# ML estimates

ML-DFT-r2SCAN run on Sm3Ge2SbRh2 (P1) finished: ΔEf = -1.05 eV/atom
ML-DFT-r2SCAN run on SrSiMoO6 (P312) finished: ΔEf = -2.68 eV/atom
ML-DFT-r2SCAN run on Sc3TiCo3Ru4Sb4 (R3m) finished: ΔEf = -0.61 eV/atom
ML-DFT-r2SCAN run on Ca5MgO6 (C2/m) finished: ΔEf = -3.13 eV/atom